Estimates for ideal, clean interfaces

HfTe2(0001) deposited on RbTmO2(10-14) was studied in estimated r2SCAN+rVV10 (remark: this method failed a lab check: work of separation), where its work of separation equals 0.39 J/m².
Within estimated r2SCAN+rVV10, Fe3O4(100) deposited on CaCl2(010) (remark: this method failed a lab check: work of separation) is found to have a work of separation of 0.5 J/m².
Fm-3m Al(110) on Fm-3m CdF2(111) was studied in estimated r2SCAN+rVV10 (remark: this method failed a lab check: work of separation), where its work of separation equals 1.15 J/m².
CrO2(100) deposited on Si(100) was studied in estimated r2SCAN+rVV10 (remark: this method failed a lab check: work of separation), where its work of separation equals 2.92 J/m².
Pd3Sn(100) deposited on Zr5Al3C(10-10) was studied in estimated r2SCAN+rVV10, where its work of separation equals 4.58 J/m².
Within estimated r2SCAN+rVV10, ErMg(100) deposited on hexagonal La(0001) is found to have a work of separation of 1.94 J/m².
RuAl(100) deposited on LiO(11-20) was studied in estimated r2SCAN+rVV10 (remark: this method failed a lab check: work of separation), where its work of separation equals 4.18 J/m².
Ni3Se2(10-11) deposited on InN(11-20) was studied in estimated r2SCAN+rVV10 (remark: this method failed a lab check: work of separation), where its work of separation equals 1.73 J/m².
Within estimated r2SCAN+rVV10, CaTi2O4(001) deposited on ScSi(001) is found to have a work of separation of 1.46 J/m².
Cu2ZnGeS4(001) deposited on Sn2S3(001) was studied in estimated r2SCAN+rVV10, where its work of separation equals 0.43 J/m².
Fm-3m Fe3Al(100) on Fm-3m NbC(100) was studied in estimated r2SCAN+rVV10, where its work of separation equals 3.56 J/m².
AlSb(100) deposited on LiAlGe(110) was studied in estimated r2SCAN+rVV10, where its work of separation equals 0.95 J/m².